Neural-network predictions for known or invented materials (not first-principles results):

Compound & Symmetry & Method & Remark & Result \\
\hline
C15H13Cl3ZrN3O & P-1 & ML-r²SCAN+rVV10 & - & mh* 9.9 mₑ \\
MoIr in contact with InGaAs2(001) & - & ML-r²SCAN with HSE06 band edges & this method failed a lab check & Schottky barrier Φn -0.02 eV \\
Zn2TiMoN4 & P3m1 & ML-r²SCAN & without LO-TO splitting & maximum zone-center phonon frequency (no LO-TO splitting) 754 1/cm \\
Rb3CaTiBr9 & P3m1 & ML-r²SCAN & - & r2SCAN electronic dielectric constant 3.39 \\